Neural-network predictions for known or invented materials (not calculations):

Cu11O6 (P2, #3) / ML-r2SCAN+U, with HSE06's ε∞ / total (electronic + ionic) dielectric constant 10.3